Surrogate-model predictions

zinc-blende SiC, Pd-Be pair ($\mathrm{Pd_{C}}$–$\mathrm{Be_{Si}}$) | ML-estimated HSE (remark: shallow levels aren't counted) | charge-state transition level (+/0) referenced to the VBM: 0.64 eV
zinc-blende SiGe in F$\bar{4}$3m, O-Ag pair ($\mathrm{O_{Ge}}$–$\mathrm{Ag_{Si}}$), an ordered alloy | surrogate HSE (remark: shallow levels aren't counted) | charge-state transition level (0/-) referenced to the VBM: 0.73 eV
α-Al$_{2}$O$_{3}$, Ta-Li pair ($\mathrm{Ta_{Al}}$–$\mathrm{Li_{Al}}$) | ML-predicted HSE (remark: shallow levels aren't counted) | charge-state transition level (2-/3-) referenced to the VBM: 8.09 eV
wurtzite AlN, Cl-Y pair ($\mathrm{Cl_{i}}$–$\mathrm{Y_{Al}}$) | ML-estimated HSE (remark: shallow levels aren't counted) | charge-state transition level (+/0) referenced to the VBM: 3.08 eV
2H-WSe2 in P63/mmc, Cd on W's site next to interstitial vanadium (V, which isn't a vacancy) | ML-estimated HSE (remark: shallow levels aren't counted) | charge-state transition level (0/-) referenced to the VBM: 0.71 eV
diamond cubic Si in Fd-3m, interstitial Cl next to interstitial F | ML-HSE (remark: shallow levels aren't counted) | charge-state transition level (2+/0) referenced to the VBM: 0.22 eV
rhombohedral perovskite LaAlO$_{3}$, vacancy-Re pair ($\mathrm{V_{Al}}$–$\mathrm{Re_{Al}}$) | ML-HSE (remark: shallow levels aren't counted) | charge-state transition level (+/0) referenced to the VBM: 2.47 eV
monoclinic HfO2 in P21/c, Si on O's site next to interstitial Na | ML-estimated HSE (remark: shallow levels aren't counted) | charge-state transition level (0/-) referenced to the VBM: 3.19 eV
cubic InP in F$\bar{4}$3m, P-Zn pair ($\mathrm{P_{i}}$–$\mathrm{Zn_{In}}$) | ML-predicted HSE (remark: shallow levels aren't counted) | charge-state transition level (2+/0) referenced to the VBM: 0.65 eV
β-Ga$_{2}$O$_{3}$ in C2/m, Mo-Br pair ($\mathrm{Mo_{Ga}}$–$\mathrm{Br_{O}}$) | ML-HSE (remark: shallow levels aren't counted) | charge-state transition level (4+/3+) referenced to the VBM: 1.02 eV
cubic C in Fd$\bar{3}$m, Ti-Al pair ($\mathrm{Ti_{C}}$–$\mathrm{Al_{C}}$) | ML-HSE (remark: shallow levels aren't counted) | charge-state transition level (+/0) referenced to the VBM: 1.48 eV
quartz-type GeO$_{2}$, Zn-In pair ($\mathrm{Zn_{Ge}}$–$\mathrm{In_{Ge}}$) | estimated HSE (remark: shallow levels aren't counted) | charge-state transition level (-/2-) referenced to the VBM: 2.92 eV
wurtzite ZnO in P6$_{3}$mc, N-F pair ($\mathrm{N_{O}}$–$\mathrm{F_{O}}$) | ML-predicted HSE (remark: shallow levels aren't counted) | charge-state transition level (4+/+) referenced to the VBM: 0.04 eV
tetragonal SrTiO3 in I4/mcm, Na on Sr's site next to W on Ti's site | ML-HSE (remark: shallow levels aren't counted) | charge-state transition level (0/-) referenced to the VBM: 3.37 eV
anatase TiO$_{2}$ in I4$_{1}$/amd, Mn-Ni pair ($\mathrm{Mn_{i}}$–$\mathrm{Ni_{Ti}}$) | ML-estimated HSE (remark: shallow levels aren't counted) | charge-state transition level (3+/2+) referenced to the VBM: 1.34 eV
bixbyite In2O3 in Ia-3, S on O's site next to W on In's site | ML-predicted HSE (remark: shallow levels aren't counted) | charge-state transition level (5+/3+) referenced to the VBM: 0.76 eV
zinc-blende GaAs in F$\bar{4}$3m, Li-Se pair ($\mathrm{Li_{i}}$–$\mathrm{Se_{As}}$) | ML-HSE (remark: shallow levels aren't counted) | charge-state transition level (2+/0) referenced to the VBM: 1.2 eV
wurtzite GaN in P6$_{3}$mc, Y-P pair ($\mathrm{Y_{Ga}}$–$\mathrm{P_{N}}$) | ML-predicted HSE (remark: shallow levels aren't counted) | charge-state transition level (4+/+) referenced to the VBM: 0.13 eV
orthorhombic Si$_{2}$N$_{2}$O in Cmc2$_{1}$, Cu-Al pair ($\mathrm{Cu_{Si}}$–$\mathrm{Al_{Si}}$) | ML-estimated HSE (remark: shallow levels aren't counted) | charge-state transition level (2-/3-) referenced to the VBM: 3.25 eV
rutile SnO$_{2}$, Si-Ca pair ($\mathrm{Si_{Sn}}$–$\mathrm{Ca_{Sn}}$) | estimated HSE (remark: shallow levels aren't counted) | charge-state transition level (0/-) referenced to the VBM: 1.08 eV
hexagonal La$_{2}$O$_{3}$ in P$\bar{3}$m1, Be-Zr pair ($\mathrm{Be_{i}}$–$\mathrm{Zr_{La}}$) | surrogate HSE (remark: shallow levels aren't counted) | charge-state transition level (+/0) referenced to the VBM: 4.8 eV
InGaZnO4 in P2/m, interstitial Co next to interstitial Na, an ordered alloy | estimated HSE (remark: shallow levels aren't counted) | charge-state transition level (3+/2+) referenced to the VBM: 1.56 eV
m-ZrO$_{2}$, Fe-Be pair ($\mathrm{Fe_{i}}$–$\mathrm{Be_{Zr}}$) | ML-HSE (remark: shallow levels aren't counted) | charge-state transition level (3+/+) referenced to the VBM: 0.73 eV
molybdenite (MoS$_{2}$) in P6$_{3}$/mmc, Re-Re pair ($\mathrm{Re_{Mo}}$–$\mathrm{Re_{Mo}}$) | ML-HSE (remark: shallow levels aren't counted) | charge-state transition level (+/0) referenced to the VBM: 0.77 eV